# A fitted model's guesses for known or invented materials (not calculations)

When Fm-3m ThP(100) on P2/c YTaO4(001) is calculated with ML-r2SCAN+rVV10 with HSE06 band edges (remark: this method failed a lab check), the n-type barrier height is 0.7 eV.
We ran ML-r2SCAN+rVV10 on the (100) face of CaBi2F8 (space group C2/m) and found that its valence band maximum below the vacuum level is 7.9 eV.
We ran ML-r²SCAN on amorphous As73Y27 oxide (remark: a learned potential made the glass) and found that its ΔE_f is -2.3 eV/atom.
We ran ML-r²SCAN on Ga2O3-La2O3 glass (molar ratio 66:34) (remark: a learned potential made the glass) and found that its DC dielectric constant is 16.